Note: every value here is a machine-learned estimate of the named method's result; none was calculated or measured. Some random noise has been added.

According to ML-HSE06 hybrid DFT, the binding energy (neutral defects, energy released on pairing) for the S–Au complex (S(Ge)–Auᵢ) in diamond-cubic Ge equals about 1.9 eV.
Density functional theory with ML-HSE06 hybrid DFT puts the attachment energy (one extra neutral interstitial joining a neutral cluster, positive if bound) for interstitial copper attached to a cluster of two Zn substituted next to a vacancy in Si (silicon) at about 2.8 eV.
With exchange and correlation described by ML-HSE06 hybrid DFT, the Eb (neutral pair from neutral constituents, isolated defects minus complex) for a substitutional Nb impurity at the Si site neighboring interstitial Ta in zinc-blende Si0.5Ge0.5 (F-43m, no. 216, long-range-ordered alloy) is about 1.3 eV.
This section concerns a Cd–S defect pair (Cd_Si–S_i) in diamond cubic elemental silicon (Fd-3m, No. 227), whose binding energy (positive if they attract) (between neutral defects) in ML-HSE06 hybrid DFT is 1.26 eV.
According to ML-HSE06 hybrid DFT, the total binding energy (neutral cluster relative to all its separate neutral parts, positive if bound) for a complex of one vacancy and two Te and two In on adjoining lattice sites in diamond cubic Si (Fd-3m) equals 8.6 eV.
With ML-HSE06 hybrid DFT, the binding energy of the added interstitial for the dopant-decorated vacancy Sn3V in diamond cubic Si with interstitial aluminum attached (remark: all defects neutral) is 3.4 eV.
Within the ML-HSE06 hybrid DFT approximation, the binding energy (positive if they attract) (between neutral defects) for the complex formed by Na incorporated on the Ge sublattice and Ta incorporated on the Ge sublattice in zinc-blende GeSi (an ordered alloy) takes the value 1.5 eV.
In this work, the interstitial trapping energy for a vacancy whose nearest neighbours include three Se in Si (elemental silicon) after capturing the tungsten interstitial (remark: all defects neutral) at the ML-HSE06 hybrid DFT level is about 1.6 eV.
We report the ML-HSE06 hybrid DFT binding energy of the added interstitial for diamond-cubic Ge (Fd-3m) containing an interstitial ruthenium atom attached to a vacancy whose nearest neighbours include one S (remark: all defects neutral) as about 3.3 eV.
In the ML-HSE06 hybrid DFT description of the complex formed by sulfur on a lattice site and oxygen at an interstitial site in silicon (Si), the binding energy (positive if they attract) (between neutral defects) is about 0.9 eV.
Result for the Al(i)-Y(Ge) associate in zinc-blende Si0.5Ge0.5 (ordered alloy), ML-HSE06 hybrid DFT level, pairing energy (neutral pair from neutral constituents, energy cost of separating the pair): about 2.6 eV.
The ML-HSE06 hybrid DFT value of the E<sub>b</sub> (neutral pair from neutral constituents, > 0 is attractive) for an Ag–Ag defect pair (Ag<sub>i</sub>–Ag<sub>i</sub>) in diamond cubic elemental silicon (Fd-3m) is 0.5 eV.
For vanadium on a lattice site neighboring a lattice vacancy in α-germanium, the pairing energy (neutral defects, positive = bound) at the ML-HSE06 hybrid DFT level of theory is about 2.34 eV.
Result for a monovacancy with three Al and one B substituted in its first shell in diamond cubic Si (Fd-3m), ML-HSE06 hybrid DFT level, total neutral-cluster binding energy: 4.5 eV.
Question: For the sulfur interstitial trapped by the dopant-decorated vacancy InV in diamond cubic Si (remark: all defects neutral), what is the binding energy of the added interstitial in ML-HSE06 hybrid DFT? Answer: 5.0 eV.
If ML-HSE06 hybrid DFT is used for a Ta–W defect pair (Ta(Ge)–W(i)) in zinc-blende Si0.5Ge0.5 (#216, an ordered alloy), the resulting Eb (isolated defects minus complex) for neutral defects is 1.13 eV.
